| compound | symmetry | functional | result |
|---|---|---|---|
| MgGaLa | P4/nmm | ML-r2SCAN meta-GGA | widest gap in the phonon density of states 20 cm⁻¹ |
| SrCoTa2O8 | P-1 | ML-r2SCAN+U | hydrostatic pressure coefficient of the energy gap -9 meV/GPa |